# ML estimates for materials that may not exist

## YAuCd2 in Cmcm, orthorhombic
ML-DFT-r2SCAN results
interband ε2 (1 eV): 33

## ScPt2Ga3 in P4/mmm
ML-DFT-r2SCAN results
interband ε2 (1 eV): 31

## MnInSb2 in P4/mmm, tetragonal
ML-DFT-r2SCAN results
interband ε2 (1 eV): 48

## CaMg6Ge2 in P4/mmm, tetragonal
ML-DFT-r2SCAN results
interband ε2 (1 eV): 29

## Pt3Te in Cmcm
ML-DFT-r2SCAN results
interband ε2 (1 eV): 42

## Er2Rh3Si2 in C2/m, monoclinic
ML-DFT-r2SCAN results
interband ε2 (1 eV): 31

## BaDy6Mg6 in Immm, orthorhombic
ML-DFT-r2SCAN results
interband ε2 (1 eV): 33

## DyScMg2Rh4 in R-3m, rhombohedral
ML-DFT-r2SCAN results
interband ε2 (1 eV): 29

## Eu5Sn2N6 in P2/c, monoclinic
ML-r2SCAN+rVV10 results
interband ε2 (1 eV): 6

## CaHfTiPt2 in I-4m2, tetragonal
ML-DFT-r2SCAN results
interband ε2 (1 eV): 25

## ScBe13 in Fm-3c
ML-DFT-r2SCAN results
interband ε2 (1 eV): 16

## Mg4Pd3Ga in P4/mmm, tetragonal
ML-DFT-r2SCAN results
interband ε2 (1 eV): 34